Neural-network predictions for known or invented materials (not calculations)

With ML-r2SCAN, we obtain for VCoSi on InGaAs2(001) an energy per unit interface area of 1.70 J/m^2. Calculations on ZrSi2 on an InGaP2(110) substrate with ML-r2SCAN yield an energy per unit interface area of 0.32 J/m^2.